Compound  Space group  Theory  Mean longitudinal optical phonon energy [meV]
MgLaAlO4  Imma  ML-r²SCAN  63.7
HoCuS2  Pnma  ML-r²SCAN  32.8
RaAlF5  P2_12_12_1  ML-r²SCAN  37.6
Pd(SO3)2  P2_1/c  ML-r²SCAN  78.4